Machine-learned estimates follow: all values approximate what the named method would give, and none is a calculation or measurement. Some random noise has been added.

We report the ML-estimated HSE06 total cluster binding energy for the BeZn3V complex in Ge (remark: all defects neutral) as 3.4 eV.
For a system consisting of an extra Sc atom between lattice sites and Ni on the B sublattice in adjacent positions in the BN (P63/mmc) lattice, the ML-estimated HSE06 pairing energy (isolated neutral defects minus neutral pair, positive if bound) is 4.2 eV.
Here the segregation energy (energy change on moving the dopant from inside the semiconductor to its most stable interface site) for B on the Si sublattice where La2Ni3 meets Si(110) (remark: an idealized interface) is given by ML-estimated r2SCAN as -0.6 eV.
If you need the relaxed interfacial work of separation for a layer of Co(0001) on a substrate of N-ended δ-MoN-type MoN(11-20) with Cl at a coverage of 0.62 ML sandwiched between them (remark: this method has passed no lab check, and failed one on pairs that react), ML-estimated r2SCAN+rVV10 gives 1.0 J/m2.
Property: relaxed interfacial work of separation; system: TiN(001) on monazite-type LaPO4(010) with B at a dose of 1.4e15 cm^-2 between them (remark: not checked against measurements); ML-estimated r2SCAN value: about 0.3 J/m².
ML-estimated r2SCAN bulk-to-interface transfer energy (dopant energy at the best interface site minus that in the semiconductor) for Zr at an interstitial site at an interface site in the Zr5Si3/Ge(110) stack (remark: an idealized interface): about -2.6 eV.
According to ML-estimated r2SCAN+rVV10, the relaxed separation energy per unit area for RuAl(110) bonded to NaCl(110) (rock salt structure) with 3.7e14 B atoms per square centimetre in between (remark: this method failed a lab check: a work of adhesion's change between two substrates) equals 0.5 J/m².
Using ML-estimated r2SCAN, we find that the interfacial dopant segregation energy for Pd (fcc) on SiGe(001) with the Nb_i defect at the interface (remark: an idealized interface) is -1.6 eV.
At the ML-estimated HSE06 level, the capture energy (drop in energy on adding one neutral interstitial to the neutral cluster) for a monovacancy with four Ga substituted in its first shell in Si (Fd-3m) after capturing Mo at an interstitial site is 1.5 eV.
The binding energy for substitutional H on the O site and Ta substituting for Hf on neighbouring sites in monoclinic HfO2 (remark: all defects neutral), according to ML-estimated HSE06, is 2.3 eV.
The ML-estimated HSE06 data give the binding energy (energy released when two neutral defects form a neutral pair) for Pd at an interstitial site and a single F atom replacing O side by side in Ga2O3 as 0.2 eV.
Density functional theory with ML-estimated r2SCAN+rVV10 puts the relaxed work of separation for Au(111) bonded to TiO2-ended cubic perovskite-type SrTiO3(001) with Cl impurities at 2.2e14 cm⁻² in between (remark: this method failed a lab check: a work of adhesion's change between two substrates) at about 0.6 J/m².
The ML-estimated r2SCAN+rVV10 relaxed adhesion energy (work per area to split the interface, minimized over which surface keeps the impurity) for a layer of CuZn(110) on a substrate of La2O3(0001) (A-type sesquioxide structure) with B at a dose of 4.3e14 cm^-2 sandwiched between them (remark: this method failed a lab check: a work of adhesion's change between two substrates) is 1.3 J/m².
With the ML-estimated HSE06 functional, the neutral-state binding energy for an empty O lattice site in rutile TiO2 after capturing interstitial vanadium works out to about -0.6 eV.
